A fitted model's guesses for real and hypothetical materials:

compound; symmetry; theory; long-wavelength limit of the optical refractive index n∞
LiBa2IO6; P21/c, No. 14; ML-r2SCAN shifted to the HSE06 gap; 1.9
TlNa2SbO4; I-42m, No. 121; ML-r2SCAN shifted to the HSE06 gap; 1.9
LiBaCuGeS4; I-4, No. 82; ML-r2SCAN shifted to the HSE06 gap; 2.3
Cs3Fe2F9; P63/mmc, No. 194; ML-r2SCAN+U shifted to the HSE06 gap; 1.52
Dy2CrSbO6; Fm-3m, No. 225; ML-r2SCAN+U shifted to the HSE06 gap; 2.2
C8H8AgCl3N4O3S; P-1, No. 2; ML-r2SCAN+rVV10 shifted to the HSE06 gap; 1.8
K3Ba2PaS6; C2/m, No. 12; ML-r2SCAN+rVV10 shifted to the HSE06 gap; 2.0
Cu3(TeO3)I3; P-1, No. 2; ML-r2SCAN shifted to the HSE06 gap; 2.6
YAgS2; I41md, No. 109; ML-r2SCAN shifted to the HSE06 gap; 2.5
Nd3CoGeSe7; P63, No. 173; ML-r2SCAN shifted to the HSE06 gap; 2.8
PbSbO2At; Cmcm, No. 63; ML-r2SCAN shifted to the HSE06 gap+SOC; 2.7
Fe(ScO)2(PO4)2; P21/c; ML-r2SCAN+U shifted to the HSE06 gap; 1.8